crystal & method & remark & result \\
\hline
CrTa on amorphous ZrO2 & ML-DFT (r2SCAN) & a learned potential made the glass; this method failed a lab check & metal gate effective work function 3.96 eV \\
Hf in the Ti matrix (T = 500 K) & ML-DFT (r2SCAN) & - & grain boundary segregation free energy -0.15 eV \\
AlAsSb (Sb content 50%)/InGaAs (In content 62.5%) interface, coherently strained to (001)-oriented In$_{0.75}$Al$_{0.25}$As & ML-HSE06 + SOC & this method failed a lab check & conduction band offset (In$_{0.625}$Ga$_{0.375}$As relative to AlAs$_{0.5}$Sb$_{0.5}$) -1.00 eV \\
amorphous Si46Al42B12 oxide & ML-DFT (r2SCAN) & a learned potential made the glass & static dielectric constant 5.17 \\